Estimated by a model fitted to DFT

ML-estimated HSE06 gives the H–La complex (H_i–La_Si) in zircon (ZrSiO4) a binding energy E_b (La_Si^× + H_i^• ⇌ (La_Si–H_i)^•, energy released on pairing) of 0.66 eV. ML-HSE06 gives the Nb–C complex (Nb_Ga–C_As) in gallium(III) arsenide (remark: shallow levels aren't counted) a donor ionization energy (0/+) of 0.65 eV. estimated r2SCAN predicts that C migration by the vacancy mechanism in SnO (P4/nmm) (tetragonal, on O's site, paired with a vacancy of O, charge -2) has a migration barrier of 2.05 eV. ML-estimated HSE06 gives a vacancy of O next to interstitial Fe in monoclinic ZrO2 (P21/c) (remark: shallow levels aren't counted) a (3+/4+) CTL above the VBM of 1.94 eV. surrogate HSE06 predicts that the Co–Ca complex (Co_i–Ca_Hf) in polar orthorhombic hafnium dioxide (Pca2_1) has a binding energy E_b (Ca_Hf′′ + Co_i^••• ⇌ (Ca_Hf–Co_i)^•, energy released on pairing) of 1.73 eV. ML-predicted HSE06 predicts that the Sn–Cl complex (Sn_Cu–Cl_O) in dicopper oxide (Pn-3m) has a binding energy E_b (neutral defects, energy released on pairing) of 1.3 eV. estimated HSE06 predicts that the O–Ag complex (O_i–Ag_Si) in beta-silicon nitride (P6_3/m) has a binding energy E_b (E_F at the VBM, energy released on pairing) of 0.93 eV. ML-predicted HSE06 predicts that Ag on Ga's site next to Ca on Ga's site in β-Ga2O3 (C2/m) (remark: shallow levels aren't counted) has a (2-/-) CTL above the VBM of 1.98 eV. estimated HSE06 gives the C–B complex (C_O–B_Al) in rhombohedral lanthanum aluminum oxide a binding energy E_b (neutral defects, energy released on pairing) of 1.01 eV. ML-predicted HSE06 predicts that the Ta–Fe complex (Ta_Zn–Fe_Zn) in zinc telluride has a binding energy E_b (Fe_Zn^× + Ta_Zn′ ⇌ (Fe_Zn–Ta_Zn)′, energy released on pairing) of 0.19 eV. surrogate HSE06 gives interstitial Nb (Nb_i) diffusion in tungsten disulphide (P6_3/mmc) (bulk 2H, 3+ charge state) a migration barrier of 1.56 eV. ML-estimated HSE06 predicts that the Na–Be complex (Na_i–Be_i) in HZO (Pc) (an ordered alloy) has a binding energy E_b (Be_i′′ + Na_i^• ⇌ (Be_i–Na_i)′, energy released on pairing) of 0.8 eV. ML-predicted r2SCAN gives interstitial Bi (Bi_i) diffusion in boron nitride (F-43m) (zinc-blende, 1- charge state) a migration barrier of 2.62 eV. surrogate HSE06 predicts that the P–Cl complex (P_O–Cl_O) in tetragonal germanium oxide (remark: shallow levels aren't counted) has a (0/+) CTL above the VBM of 1.84 eV. ML-HSE06 gives the O–In complex (O_i–In_Ga) in gallium(III) nitride a binding energy E_b (In_Ga^× + O_i^× ⇌ (In_Ga–O_i)^×, energy released on pairing) of -0.09 eV. surrogate HSE06 predicts that the Ni–N complex (Ni_i–N_O) in anatase titania (I4_1/amd) (remark: shallow levels aren't counted) has an acceptor ionization energy (-/0) of 3.34 eV.